Neural-network predictions for materials that may not exist (not first-principles results)

compound  theory  remark  result
orthorhombic BaZnOS(010)/sillenite Bi$_{12}$GeO$_{20}$(100) interface, fit 2  ML-r2SCAN+rVV10 with HSE06 band edges  -  E$_{c}$(BaZnOS) - E$_{c}$(Bi$_{12}$GeO$_{20}$) 0.69 eV
rhombohedral RbErO$_{2}$(10$\bar{1}$4)/zinc-blende AlSb(110) interface  ML-r2SCAN+rVV10 with HSE06 band edges  4f levels left out  E$_{c}$(RbErO$_{2}$) - E$_{c}$(AlSb) 1.34 eV
perovskite PrScO$_{3}$(101)/cubic GaN(110) interface, fit 3  ML-r2SCAN+rVV10 with HSE06 band edges  4f levels left out  E$_{c}$(PrScO$_{3}$) - E$_{c}$(GaN) 1.75 eV
orthorhombic GeSe(100)/cubic PtP$_{2}$(100) interface  ML-r2SCAN+rVV10 with HSE06 band edges  -  E$_{c}$(GeSe) - E$_{c}$(PtP$_{2}$) -0.26 eV
tetragonal BaCu$_{2}$O$_{2}$(101)/monoclinic Te$_{2}$O$_{5}$(001) interface  ML-r2SCAN+rVV10 with HSE06 band edges  -  E$_{c}$(BaCu$_{2}$O$_{2}$) - E$_{c}$(Te$_{2}$O$_{5}$) 1.30 eV
orthorhombic MoO$_{3}$(100)/orthorhombic SrSi$_{6}$N$_{8}$(110) interface  ML-r2SCAN+rVV10 with HSE06 band edges  -  E$_{c}$(MoO$_{3}$) - E$_{c}$(SrSi$_{6}$N$_{8}$) -3.04 eV
tetragonal Th$_{2}$N$_{2}$Te(101)/orthorhombic GeSe(001) interface  ML-r2SCAN+rVV10 with HSE06 band edges  -  E$_{c}$(Th$_{2}$N$_{2}$Te) - E$_{c}$(GeSe) 0.75 eV
cubic SrF$_{2}$(110)/SiC(110) (F$\bar{4}$3m) interface  ML-r2SCAN+rVV10 with HSE06 band edges  -  E$_{c}$(SrF$_{2}$) - E$_{c}$(SiC) 1.82 eV
orthorhombic Na$_{2}$PtO$_{2}$(011)/tetragonal HfO$_{2}$(100) interface, fit 3  ML-r2SCAN+rVV10 with HSE06 band edges  -  E$_{c}$(Na$_{2}$PtO$_{2}$) - E$_{c}$(HfO$_{2}$) -1.25 eV
Pmn21 AgCu2PS4(010) on I-4 Cu2ZnSnS4(001)  ML-r2SCAN+rVV10 with HSE06 band edges  -  E$_{c}$(AgCu$_{2}$PS$_{4}$) - E$_{c}$(Cu$_{2}$ZnSnS$_{4}$) 0.58 eV
γ-Li$_{3}$PO$_{4}$(100)/cubic Si(111) interface  ML-r2SCAN+rVV10 with HSE06 band edges  -  E$_{c}$(Li$_{3}$PO$_{4}$) - E$_{c}$(Si) 2.78 eV
Pnma PbCl2(001) on P63/mmc MoTe2(0001)  ML-r2SCAN+rVV10 with HSE06 band edges  -  E$_{c}$(PbCl$_{2}$) - E$_{c}$(MoTe$_{2}$) 1.03 eV